Calculated results with some random noise added

approximate HSE06 run on SiC (space group P63mc), mobile interstitial Zn carrying total charge 0, 4H finished: activation energy for migration (within the (0 0 1) plane) = 0.55 eV
approximate r2SCAN run on anatase TiO2, mobile interstitial H [+1] finished: migration energy (within the (0 0 1) plane) = 0.36 eV
approximate HSE06 run on C, Sb atom at an interstitial site in charge state 0, diamond-cubic, unpaired electrons: 1 finished: rate-limiting migration barrier (in all three dimensions) = 5.99 eV
approximate HSE06 run on α-Al2O3, S(i), q = -2 finished: migration energy (in all three dimensions) = 2.36 eV
approximate r2SCAN run on LaAlO3, interstitial Ti atom with charge +2, rhombohedral (remark: At the highest saddle the closed shell isn't the lowest electronic state; If the spin changes on the way, to 2 unpaired electrons, the barrier in r2SCAN could be as low as 0.64 eV; If the spin changes on the way, to 2 unpaired electrons, the barrier in HSE06 could be as low as 0.59 eV) finished: kinetic barrier to long-range diffusion (along [1 2 -1]) = 0.55 eV
approximate r2SCAN run on bcc W, Zn_W bound to a nearest-neighbour W vacancy finished: kinetic barrier to long-range diffusion (in all three dimensions) = 2.03 eV
approximate r2SCAN run on ZnS (space group F-43m), Pt interstitial in the 0 charge state, zinc-blende finished: diffusion barrier (in all three dimensions) = 1.03 eV
approximate r2SCAN run on CdTe, vacancy-mediated P_Te (V_Te partner), q = +1, zinc-blende finished: rate-limiting migration barrier (in all three dimensions) = 1.94 eV
approximate HSE06 run on zinc-blende GaAs, Se on As moving with a neighbouring V_As in the +2 charge state (remark: The guest and the vacancy have formal charges of one sign, so they may repel, and be kept together only by the definition) finished: migration barrier (in all three dimensions) = 2.27 eV
approximate r2SCAN run on MoS2 (space group P63/mmc), migration of interstitial Cr, bulk 2H, charge +1, unpaired electrons: 5 finished: energy barrier for diffusion (excluding formation) (within the (0 0 1) plane) = 0.79 eV
approximate r2SCAN run on MgO, -1 state of interstitially diffusing Sb, rock-salt finished: migration energy (in all three dimensions) = 0.71 eV
approximate HSE06 run on quartz-type GeO2, 0 state of interstitially diffusing Pt finished: rate-limiting migration barrier (along [0 0 1]) = 0.8 eV
approximate r2SCAN run on SiGe, ordered as zinc blende (the real alloy is random), Fe(i) with charge 0, unpaired electrons: 2 (remark: The search reached its limit of time before it had tried every likely hop, so a lower path is likelier than usual) finished: hopping barrier for long-range diffusion (in all three dimensions) = 0.95 eV
approximate r2SCAN run on bixbyite In2O3, O-site S with an adjacent O vacancy [+2] finished: long-range migration barrier (in all three dimensions) = 2.28 eV
approximate r2SCAN run on bcc Nb, In_Nb with a neighbouring V_Nb finished: migration barrier (in all three dimensions) = 0.7 eV